{"formula": "zirconium iron ruthenium germanide (ZrFeRuGe)", "sg": "F-43m", "xc": "ML-DFT (r2SCAN)", "Debye temperature TD [K]": 452}
{"formula": "iron titanium fluoride (Fe3Ti2F8)", "sg": "P4bm", "xc": "ML-r2SCAN+rVV10", "Debye temperature TD [K]": 357}
{"formula": "cesium manganese tin oxide (CsMnSn3O8)", "sg": "P1", "xc": "ML-r2SCAN+U", "Debye temperature TD [K]": 349}
{"formula": "Ge24H24MnN6O4", "sg": "P-1", "xc": "ML-r2SCAN+rVV10", "Debye temperature TD [K]": 250}
{"formula": "La3MgBi", "sg": "Cmcm", "xc": "ML-DFT (r2SCAN)", "Debye temperature TD [K]": 186}
{"formula": "lutetium niobium arsenide (Lu3NbAs5)", "sg": "P63/mcm", "xc": "ML-DFT (r2SCAN)", "Debye temperature TD [K]": 287}
{"formula": "strontium rhodium silicide (SrRh2Si)", "sg": "P63/mmc", "xc": "ML-DFT (r2SCAN)", "Debye temperature TD [K]": 334}
{"formula": "RuAsGeO6", "sg": "P42nm", "xc": "ML-r2SCAN+U", "Debye temperature TD [K]": 682}
{"formula": "SnO(OCu)", "sg": "Cm", "xc": "ML-r2SCAN+U", "Debye temperature TD [K]": 304}
{"formula": "Ba6PdHfMg2 intermetallic", "sg": "Im-3m", "xc": "ML-DFT (r2SCAN)", "Debye temperature TD [K]": 132}
{"formula": "yttrium zinc titanium sulfide (Y6ZnTi2S14)", "sg": "P3", "xc": "ML-DFT (r2SCAN)", "Debye temperature TD [K]": 336}
{"formula": "holmium nickel boride (Ho2Ni5B4)", "sg": "C2/m", "xc": "ML-DFT (r2SCAN)", "Debye temperature TD [K]": 467}
{"formula": "Sc5Rh4Mg intermetallic", "sg": "P4/mmm", "xc": "ML-DFT (r2SCAN)", "Debye temperature TD [K]": 365}
{"formula": "Sr6Fe2SnGeS10", "sg": "Cm", "xc": "ML-DFT (r2SCAN)", "Debye temperature TD [K]": 282}
{"formula": "yttrium ruthenium zinc oxide (Y2RuZnO)", "sg": "Cmcm", "xc": "ML-DFT (r2SCAN)", "Debye temperature TD [K]": 334}
{"formula": "barium lanthanum yttrium telluride (Ba9LaY2Te12)", "sg": "Pm", "xc": "ML-r2SCAN+rVV10", "Debye temperature TD [K]": 190}